Machine-learning estimates, not calculations

| Compound | Functional | Remark | Result |
|---|---|---|---|
| fcc Ni (111)/orthorhombic Ni2Ge (100) interface | surrogate r2SCAN+rVV10 | - | separation work 3.39 J m⁻² |
| Pm-3m BaZrO3(110) on Fd-3m ZnAl2O4(110) | surrogate r2SCAN+rVV10 | - | separation work 2.9 J m⁻² |
| hexagonal Zr (10-10)/rhombohedral Pt2Te3 (0001) interface | surrogate r2SCAN+rVV10 | - | separation work 2.48 J m⁻² |
| hexagonal ScB2 (11-20)/tetragonal Y2BiO2 (001) interface | surrogate r2SCAN+rVV10 | - | separation work 2.24 J m⁻² |
| P6/mmm YCu5(10-10) on I4/mmm TiAl3(112) | surrogate r2SCAN+rVV10 | - | separation work 2.74 J m⁻² |
| trigonal BaZnO2 (10-10)/tetragonal Bi2O2Se (101) interface | surrogate r2SCAN+rVV10 | - | separation work 1.08 J m⁻² |
| Fd-3m PrPt2(100) on P4/nmm LiOH(001) | surrogate r2SCAN+rVV10 | this method failed a lab check: work of separation | separation work 0.89 J m⁻² |
| Ni (001) on a TaN-terminated ε-Fe2N-type Ta2N (10−11) substrate | surrogate r2SCAN+rVV10 | this method has passed no lab check, and failed one on pairs that react | ideal work of separation (W_sep) 3.57 J m⁻² |
| orthorhombic ScAlN2 (010) [wurtzite (10-10)]/cubic Li2Se (110) interface | surrogate r2SCAN+rVV10 | - | separation work 1.07 J m⁻² |
| P63/mmc Cr2AlC(10-10) on I-42d CuInS2(101) | surrogate r2SCAN+rVV10 | this method failed a lab check: work of separation | separation work 1.42 J m⁻² |
| I-4 Ti3Ge(110) on Fm-3m K2S(110) | surrogate r2SCAN+rVV10 | this method failed a lab check: work of separation | separation work 1.03 J m⁻² |
| monoclinic As2Se3 (010)/rhombohedral CsGeI3 (11-20) interface | surrogate r2SCAN+rVV10 | - | separation work 0.21 J m⁻² |
| P63/mmc Co(10-11) on Fm-3m KCl(100) | surrogate r2SCAN+rVV10 | this method failed a lab check: work of separation | separation work 0.6 J m⁻² |
| cubic Mo3Ge (100)/orthorhombic Co2Si (001) interface | surrogate r2SCAN+rVV10 | - | separation work 4.3 J m⁻² |
| cubic MgPd (110)/zinc-blende AlSb (110) interface | surrogate r2SCAN+rVV10 | this method failed a lab check: work of separation | separation work 1.59 J m⁻² |
| rhombohedral Bi3Se4 (0001)/α-CdP2 (100) interface | surrogate r2SCAN+rVV10 | this method failed a lab check: work of separation | separation work 0.41 J m⁻² |
| marcasite-type OsSb2 (010)/tetragonal SnF4 (001) interface | surrogate r2SCAN+rVV10 | - | separation work 0.3 J m⁻² |
| cubic ScPd3 (110)/cubic LaS (100) interface | surrogate r2SCAN+rVV10 | - | separation work 2.33 J m⁻² |
| bcc Nb (111)/fergusonite PrNbO4 (22-1) interface | surrogate r2SCAN+rVV10 | this method failed a lab check: work of separation | separation work 2.13 J m⁻² |
| tetragonal Mo5Si3 (110)/B20 PdGa (110) interface | surrogate r2SCAN+rVV10 | - | separation work 3.57 J m⁻² |
| monoclinic TaS3 (10-1)/monoclinic PrCuS2 (001) interface | surrogate r2SCAN+rVV10 | this method failed a lab check: work of separation | separation work 0.35 J m⁻² |
| monoclinic TaSe3 (001)/tetragonal ZrS (001) interface | surrogate r2SCAN+rVV10 | - | separation work 0.58 J m⁻² |
| fcc Ag (110)/α-Ga (001) interface | surrogate r2SCAN+rVV10 | - | separation work 1.61 J m⁻² |
| L12 CuAu3 (110)/monoclinic NiPS3 (001) interface | surrogate r2SCAN+rVV10 | this method failed a lab check: work of separation | separation work 0.86 J m⁻² |